Estimated by a model fitted to DFT

[estimated DFT (r2SCAN)] CoSi2 in Fm-3m, Ni migration by the vacancy mechanism, fluorite-type, on Si's site, paired with a vacancy of Si: migration barrier = 1.93 eV
[ML-estimated DFT (r2SCAN)] bixbyite scandium sesquioxide, vacancy-assisted diffusion of substitutional sulfur on oxygen sites, charge state 0: migration barrier = 3 eV